amorphous Si0.6Al0.29B0.11Ox by ML-DFT-r2SCAN (remark: a learned potential made the glass) → static dielectric constant 4.5
amorphous Al52Hf26Si22 oxide by ML-r2SCAN+rVV10 (remark: a learned potential made the glass) → formation energy -3.3 eV/atom